At the ML-r²SCAN+rVV10 level, the BaTe (001) surface (space group P4₂mc, tetragonal) shows a surface energy of 0.4 J/m².